Estimated by a model fitted to DFT

ML-predicted r²SCAN+rVV10 predicts that ε-Ni3N (10-11) on a cubic ScNiBi (110) substrate (remark: this method failed a lab check: work of separation) has an ideal work of separation of 2.95 J/m².
ML-predicted r²SCAN+rVV10 gives cubic Laves phase YRh2 (111) on a hexagonal Ho (10-10) substrate an ideal work of separation of 3.61 J/m².
ML-predicted r²SCAN+rVV10 gives orthorhombic SrCaSn (001) on a hexagonal MoSe2 (0001) substrate an ideal work of separation of 0.64 J/m².
ML-predicted r²SCAN+rVV10 gives R32 Ni3Se2(10-11) on P63/mmc NiSb(10-11) an ideal work of separation of 1.6 J/m².
ML-predicted r²SCAN+rVV10 gives tetragonal PbTiO3 (100) on a trigonal CaMg2Bi2 (0001) substrate an ideal work of separation of 1.33 J/m².
ML-predicted r²SCAN+rVV10 gives tetragonal HfH2 (101) on a high-temperature BaSiO3 (001) substrate (remark: this method failed a lab check: work of separation) an ideal work of separation of 0.83 J/m².
ML-predicted r²SCAN+rVV10 predicts that the interface between Sr (111) and Ti-terminated orthorhombic perovskite-type CaTiO3 (010) (remark: this method failed a lab check: a work of adhesion's change between two substrates) has an ideal work of separation of 1.9 J/m².
ML-predicted r²SCAN+rVV10 gives γ-Ni (110) on a tetragonal Ba2ZrO4 (110) substrate (remark: this method failed a lab check: work of separation) an ideal work of separation of 1.41 J/m².
ML-predicted r²SCAN+rVV10 gives tetragonal TaRu (110) on a delafossite PtCoO2 (01-12) substrate an ideal work of separation of 3.91 J/m².
ML-predicted r²SCAN+rVV10 predicts that tetragonal ZrH2 (101) on a cubic BAs (111)B substrate (remark: this method failed a lab check: work of separation) has an ideal work of separation of 2.17 J/m².
ML-predicted r²SCAN+rVV10 gives the interface between Pb (111) and wurtzite-type ZnO (11−20) (remark: this method failed a lab check: a work of adhesion's change between two substrates) an ideal work of separation of 0.73 J/m².
ML-predicted r²SCAN+rVV10 gives tetragonal TiAl3 (001) on a tetragonal WB (112) substrate an ideal work of separation of 4.2 J/m².
ML-predicted r²SCAN+rVV10 predicts that Li(110) on OsB2(210) (ruthenium diboride structure) (remark: this method has passed no lab check, and failed one on pairs that react) has an ideal work of separation of 2.66 J/m².
ML-predicted r²SCAN+rVV10 predicts that P63mc MoN(10-10) on P4/mbm Hf3Si2(100) has an ideal work of separation of 3.81 J/m².
ML-predicted r²SCAN+rVV10 gives R-3m PtTe(0001) on P4/mmm K2PtCl4(201) (remark: this method failed a lab check: work of separation) an ideal work of separation of 0.2 J/m².
ML-predicted r²SCAN+rVV10 gives cubic Co2MnSi (110) on a tetragonal V3B2 (100) substrate an ideal work of separation of 4.69 J/m².